Machine-learning estimates, not calculations

With ML-estimated r2SCAN+rVV10, we obtain for R-3m BaTiF6(10-10) on Fm-3m KI(110) a work of separation of 0.37 J/m².

With ML-estimated r2SCAN+rVV10, we obtain for Pm-3m cesium lead chloride (110) on F-43m VFeSb(110) a work of separation of 1.14 J/m².

Calculations on P4/mmm TiAlN2(001) [rock salt (100)] on I-42d cadmium tin phosphide (100) with ML-estimated r2SCAN+rVV10 (remark: this method failed a lab check: work of separation) yield a work of separation of 1.2 J/m².

With ML-estimated r2SCAN+rVV10, we obtain for P63/mmc Ti2GaC(0001) on Fm-3m thorium mononitride (111) a work of separation of 3.69 J/m².

Calculations on Pm-3m TiRu(110) on Fm-3m sodium bromide (110) with ML-estimated r2SCAN+rVV10 (remark: this method failed a lab check: work of separation) yield a work of separation of 0.7 J/m².

Calculations on Pm-3m cobalt aluminide (110) on I41/amd gadolinium vanadate (100) with ML-estimated r2SCAN+rVV10 (remark: this method failed a lab check: work of separation) yield a work of separation of 1.07 J/m².

Calculations on P63/mmc VP(10-10) on Fm-3m Pb(100) with ML-estimated r2SCAN+rVV10 yield a work of separation of 1.08 J/m².

Calculations on Fm-3m AgBr(100) on I-42d CuAlSe2(110) with ML-estimated r2SCAN+rVV10 yield a work of separation of 0.57 J/m².

With ML-estimated r2SCAN+rVV10, we obtain for P6/mmm LaCu2(10-10) on P6/mmm YCo5(10-10) a work of separation of 3.54 J/m².

Calculations on F-43m gallium nitride (110) on R-3m bismuth telluride (0001) with ML-estimated r2SCAN+rVV10 yield a work of separation of 0.35 J/m².

Calculations on Pm-3m tetrairon nitride (111) on Pnma barium iodide (001) with ML-estimated r2SCAN+rVV10 (remark: this method failed a lab check: work of separation) yield a work of separation of 0.82 J/m².

With ML-estimated r2SCAN+rVV10, we obtain for Pm-3n Nb3Au(110) on I4/mmm titanium trialuminide (112) a work of separation of 3.65 J/m².